NbLa4N5 [I4, no. 79] by ML-DFT (r2SCAN) → permittivity at 633 nm (ε1) 3.9
La6Ta2GeBi3 [P31m] by ML-DFT (r2SCAN) → bulk over shear modulus 2.01
S12H7F4Au2NO [P-1, no. 2] by ML-hybrid DFT (HSE06) → estimated least direct gap with spin-orbit coupling 2.59 eV
NiMg2Tl3F9 [P-3m1, no. 164] by ML-r²SCAN+U → electron density of states mass 6.3 m_e
IrK2F8 [C2/m, no. 12] by ML-r²SCAN+rVV10 → elastic constant (C12) 13 GPa
FrCuO [P4/nmm] by ML-DFT (r2SCAN) → vibrational free energy (200 K) 0.3 meV/atom
Gd2Bi4IBrO8 [P-1] by ML-DFT (r2SCAN) → distance to the next valence band 0.169 eV
Sc3YLa2Sr6O15 [P1, no. 1] by ML-DFT (r2SCAN) → transverse sound speed 3.44 km/s